Machine-learning estimates, not calculations

compound & method & remark & ideal work of separation [J m-2] \\
\hline
film of cubic CdTe(110) on cotunnite-type BaH$_2$(011) & ML-predicted r2SCAN+rVV10 & - & 0.96 \\
Pnnm CrB4(001) on Fm-3m YH2(111) & ML-predicted r2SCAN+rVV10 & - & 2.42 \\
Os(0001)/YF$_3$(111) interface & ML-predicted r2SCAN+rVV10 & this method failed a lab check: a work of adhesion's change between two substrates & 0.72 \\
film of tetragonal WSi$_2$(001) on orthorhombic KAs(001) & ML-predicted r2SCAN+rVV10 & this method failed a lab check: work of separation & 0.65 \\
film of orthorhombic NbB(111) on fcc Cu(100) & ML-predicted r2SCAN+rVV10 & - & 3.61 \\
Sr(001)/KBr(001) interface & ML-predicted r2SCAN+rVV10 & this method failed a lab check: a work of adhesion's change between two substrates & 0.29 \\
film of tetragonal CuAl$_2$(110) on hexagonal FeSn(20$\bar{2}$1) & ML-predicted r2SCAN+rVV10 & - & 2.06 \\
film of cubic SiGe(110) on monoclinic In$_6$S$_7$(100) & ML-predicted r2SCAN+rVV10 & - & 1.6 \\
film of ζ-Fe2N-type W$_2$C(101) on rhombohedral RbLuS$_2$(0001) & ML-predicted r2SCAN+rVV10 & this method failed a lab check: work of separation & 0.42 \\
P-6m2 WN(10-12) on Fm-3m Ag(110) & ML-predicted r2SCAN+rVV10 & - & 2.72 \\
I-42m Cu2CdSiTe4(001) on I4/mcm TlInSe2(211) & ML-predicted r2SCAN+rVV10 & - & 0.45 \\
Fm-3m CoSi2(110) on Fd-3m LaRh2(111) & ML-predicted r2SCAN+rVV10 & - & 3.09 \\
Fm-3m NiSi2(110) on Cmcm YGe(010) & ML-predicted r2SCAN+rVV10 & - & 2.14 \\
C2/m NbTe2(10-1) on P-1 HfZrO4(110) [baddeleyite (110)] & ML-predicted r2SCAN+rVV10 & this method failed a lab check: work of separation & 0.39 \\
film of cubic MgAu(111) on cubic GaAs(111)B & ML-predicted r2SCAN+rVV10 & this method failed a lab check: work of separation & 1.6 \\
film of tetragonal NbP(001) on tetragonal BaHI(001) & ML-predicted r2SCAN+rVV10 & this method failed a lab check: work of separation & 1.05 \\